La2RhIn8 (P4/mmm), In–Rh exchange defect, charge: 0; ML-r2SCAN; E_f (close antisite pair): 2.18 eV